ML-r2SCAN+rVV10 predicts that the (310) surface of Tl3CuOS (I213) has an ionization potential (IP) of 4.17 eV.